Surrogate-model predictions for real and hypothetical materials (not simulated directly).

We ran ML-DFT (r2SCAN) on As2 Ca3 K2 P1 Rb1 (P1) (remark: without LO-TO splitting) and found that its highest phonon wavenumber at q = 0 (without LO–TO splitting) is 264 cm⁻¹.

We ran ML-DFT (r2SCAN) on Nd2HgS4 (neodymium mercury sulfide) (R3) (remark: without LO-TO splitting) and found that its highest phonon wavenumber at q = 0 (without LO–TO splitting) is 331 cm⁻¹.

When MgGa4CuS8 (magnesium gallium copper sulfide) (Ama2) is calculated with ML-r2SCAN+rVV10, the lattice contribution to the thermal conductivity at 300 K (directional average, single isotope per element, r2SCAN + BTE) is 5 W/(m·K).

We ran ML-r2SCAN+rVV10 on a sodium(110)/potassium tantalate (110) stack (remark: this method failed a lab check) and found that its ideal work of separation (W_sep) is 0.9 J m-2.